Estimates for ideal, clean interfaces

[ML-estimated r2SCAN+rVV10] P4/mmm MnPt(110) on I-42d CuInS2(110) (remark: this method failed a lab check: work of separation): work of separation = 1.64 J/m²
[ML-estimated r2SCAN+rVV10] AlInN2 (100) [wurtzite (11-20)]/SrTiO3 (110) interface: work of separation = 2.12 J/m²
[ML-estimated r2SCAN+rVV10] C2/m MgV2O6(001) on I4/mmm Sr4As2O(001): work of separation = 1.76 J/m²
[ML-estimated r2SCAN+rVV10] C2/m As2Te3(001) on R-3 ZnPdF6(0001): work of separation = 0.8 J/m²
[ML-estimated r2SCAN+rVV10] ZrSi2 (021)/ScAl3 (110) interface: work of separation = 2.52 J/m²
[ML-estimated r2SCAN+rVV10] Pbcn Mo2C(111) on I41/a CaMoO4(101) (remark: this method failed a lab check: work of separation): work of separation = 1.64 J/m²
[ML-estimated r2SCAN+rVV10] P63/mmc Pt2Si3(0001) on P-3m1 MgAl2C2(10-11) (remark: this method failed a lab check: work of separation): work of separation = 2.09 J/m²
[ML-estimated r2SCAN+rVV10] RhSi (110)/Zr2Ni (110) interface: work of separation = 4.16 J/m²
[ML-estimated r2SCAN+rVV10] Bi2Se3 (0001)/Ag2O3 (110) interface: work of separation = 1.34 J/m²
[ML-estimated r2SCAN+rVV10] NiAs (10-11)/YSi (010) interface: work of separation = 2.81 J/m²
[ML-estimated r2SCAN+rVV10] ScSi (010)/BeO (10-10) interface (remark: this method failed a lab check: work of separation): work of separation = 0.84 J/m²
[ML-estimated r2SCAN+rVV10] AlB2 (10-11)/As2Te3 (100) interface (remark: this method failed a lab check: work of separation): work of separation = 0.42 J/m²
[ML-estimated r2SCAN+rVV10] Mo2N (101)/V8N (100) interface: work of separation = 5.56 J/m²
[ML-estimated r2SCAN+rVV10] FeRh (110)/RbDyO2 (10-14) interface (remark: this method failed a lab check: work of separation): work of separation = 1.3 J/m²
[ML-estimated r2SCAN+rVV10] Im-3m Na(100) on P-6m2 TaN(10-11): work of separation = 1.2 J/m²
[ML-estimated r2SCAN+rVV10] Ce (111) coating on B-terminated aluminium diboride-type AlB2 (0001) (remark: this method has passed no lab check, and failed one on pairs that react): work of separation = 3.95 J/m²